Approximate values from a learned model.

a-SnO₂–Ga₂O₃–ZnO (52.1 mol% SnO₂, 21.2 mol% Ga₂O₃, 26.7 mol% ZnO)
functional: ML-r²SCAN+rVV10
remark: a learned potential made the glass
density: 6.04 g/cm³

amorphous Lu73Y27 oxide
functional: ML-r²SCAN+rVV10
remark: a learned potential made the glass
density: 8.15 g/cm³

a-La₂O₃–SnO₂–GeO₂–ZnO (22.7 mol% La₂O₃, 33.1 mol% SnO₂, 31.9 mol% GeO₂, 12.3 mol% ZnO)
functional: ML-r²SCAN+rVV10
remark: a learned potential made the glass
density: 5.86 g/cm³

Ti₅₃Co₂₉B₁₈ metallic glass (at.%)
functional: ML-r2SCAN
remark: a learned potential made the glass
density: 5.81 g/cm³